crystal	space group	theory	room-temperature resistivity [μΩ cm]
Pt3AgB	C2/m, #12	ML-r2SCAN	11.3